Neural-network predictions for real and hypothetical materials (not first-principles results)

AcY3B4O12 (#167), V_{O} (q = 0) defect, O-rich growth conditions by ML-DFT-r2SCAN → defect formation enthalpy ΔH_f 6.6 eV
Li3NaSiO4 (#88) by ML-r2SCANh → static dielectric constant κ 7
KSiIO6 (0001) surface (#149) by an ML model of the study of adsorption in HSE06 (starting from r2SCAN+rVV10's structures) → carbon adsorption energy calculated with the HSE06 hybrid functional 4.3 eV
diamond(110)–MgIn interface by ML-DFT-r2SCAN → interfacial energy 3.8 J/m2
CsAsSeS6 (2-1-12) surface (#149) by ML-DFT-r2SCAN → surface energy per unit area 0.1 J/m2
Si23.1Al6.9Ge4.5O65.5 glass by ML-r2SCAN with HSE06's shift (remark: a learned potential made the glass; this method failed a lab check) → predicted Tauc optical gap 5.8 eV
HeTa9Al6Sb9Ir12 (#111) by ML-HSEsol → predicted E_gap 1.1 eV
Fr3Sb (Pmmn), (100) surface by ML-DFT-r2SCAN → electron work function 1.7 eV
InAs0.5P0.5/In0.125Al0.6875Ga0.1875As0.875P0.125 heterojunction, coherently strained to (001)-oriented AlP by ML-HSE06+SOC (remark: this method failed a lab check) → barrier height for holes going from the first layer to the second layer 0.5 eV
AgBSe2 (#9), F_{Se} defect by an ML model of the study of a defect (r2SCAN, against HSE06's band edges, with one trapped carrier's self-interaction removed) (remark: further charges may be stable) → defect formation energy for a midgap Fermi level, minimized over the allowed atomic chemical potentials 1.7 eV
Sr–Mg–O–N glass (28.5 at.% Sr, 24.3 at.% Mg, 35.8 at.% O and 11.3 at.% N) by an ML model of a learned potential → volumetric mass density 3.8 g cm⁻³
ordered Ca5Sn0.5Ge0.5P2 (#2) by ML-DFT-r2SCAN → E_form -1.1 eV per atom
YPtSbO6 (P-31c), F on O's site by ML-DFT-HSE06 (remark: further charges may be stable) → charge-state transition level (+/0) referenced to the VBM 2.2 eV
Au(111) on Ti-ended Ti2GaC(0001) (211 MAX structure) by ML-r2SCAN+rVV10 (remark: this method failed a lab check) → work of separation W_sep 4.3 J/m2
CuAlS2(110)/BaS(100) junction by ML-r2SCAN+rVV10 (remark: this method failed a lab check) → work of separation W_sep 0.6 J/m2
AuNiSi2 (#11), Ni–Au exchange defect, charge: 0 by ML-DFT-r2SCAN → close anti-site pair energy 0.5 eV
TaZr5C6 (001) surface (#139) by ML-RPBE → DFT-RPBE adsorption energy E_ads of H -0.3 eV
SnBa5Sb2 (#62) by ML-r2SCAN+rVV10 → effective mass of holes 1.1 m_e
GaOH (#92) by ML-DFT-r2SCAN → electronic part of the relative permittivity at the r²SCAN level 3.3
Co2MnAg2S6 (#12) by ML-DFT-r2SCAN (remark: without LO-TO splitting) → highest-frequency Γ mode without LO–TO splitting 381 1/cm
V2Cu3RbO6 (#12) by ML-r2SCAN+U (remark: without LO-TO splitting) → highest-frequency Γ mode without LO–TO splitting 724 1/cm
Mg2RuLa3Li3 (201) surface (#115) by ML-r2SCAN+rVV10 → electron work function 3.0 eV
AlMg2Y (110) surface (#63) by ML-DFT-r2SCAN → surface energy per unit area 1.0 J/m2
In0.125Al0.625Ga0.25N/Al0.4375Ga0.5625N on Al0.1875Ga0.8125N(0001) by ML-HSE06+SOC (remark: this method failed a lab check) → barrier height for electrons going from the first layer to the second layer 0.2 eV